## Sc3Rh4In (R-3m)
ML-DFT (r2SCAN) results
bulk modulus: 157 GPa

## K3Nb15V4O49 (Fmmm)
ML-DFT (r2SCAN) results
bulk modulus: 90 GPa

## Mg2ZnBe2Te5 (P21)
ML-r²SCAN+rVV10 results
bulk modulus: 48.2 GPa

## BaLa2Ru (P-3m1)
ML-DFT (r2SCAN) results
bulk modulus: 20.1 GPa

## Ca2Sc2O5 (R-3m)
ML-r²SCAN+rVV10 results
bulk modulus: 119 GPa

## AlFe3Co4Ni2 (P2/m)
ML-DFT (r2SCAN) results
bulk modulus: 192 GPa

## SrCr3H6F17 (P63/mcm)
ML-r²SCAN+U results
bulk modulus: 42.1 GPa

## RbNaGeO3 (Cmcm)
ML-DFT (r2SCAN) results
bulk modulus: 55 GPa